- LaCuSe2 (space group P2_1/c, No. 14), Cu-site Er: ML-HSE06 hybrid DFT (remark: further charges may be stable; 4f levels left out) (+/0) thermodynamic transition level above the valence band edge 1.66 eV
- BaZnAsF (space group P4/nmm), lithium interstitial defect (Liᵢ): ML-r2SCAN with HSE06 band edges (remark: further charges may be stable) (+/0) thermodynamic transition level above the valence band edge 1.07 eV
- SiSeS (space group C2/m), silicon-site bismuth (Bi_Si): ML-r2SCAN+rVV10 with HSE06 band edges (remark: further charges may be stable) (+/0) thermodynamic transition level above the valence band edge 0.91 eV
- Ga₄C₂SeO (space group I4̄), gallium-site silicon (Si_Ga): ML-HSE06 hybrid DFT (remark: further charges may be stable) (+/0) thermodynamic transition level above the valence band edge 2.03 eV
- Na3BP2 (space group P21/c), S on P's site: ML-r2SCAN with HSE06 band edges (remark: further charges may be stable) (+/0) thermodynamic transition level above the valence band edge 1.66 eV
- magnesium germanide (space group Fm3̄m), hydrogen interstitial defect (Hᵢ): ML-r2SCAN with HSE06 band edges (remark: further charges may be stable) (+/0) thermodynamic transition level above the valence band edge 0.36 eV
- Y₃Al₃Cd₂Sb₂Te₂S₆ (space group Pca2₁), tellurium-on-antimony antisite defect (Te_Sb): ML-DD-RSH-CAM (remark: further charges may be stable) (+/0) thermodynamic transition level above the valence band edge 1.60 eV
- BaV(SO4)2 (space group R-3), interstitial H: ML-DD-RSH-CAM (remark: further charges may be stable) (+/0) thermodynamic transition level above the valence band edge 3.78 eV